Within ML-r²SCAN+U, Rb4Fe4BrCl7F4 [P4/mmm] is found to have a CB1–CB2 separation within the CBM spin channel of 0.0 eV.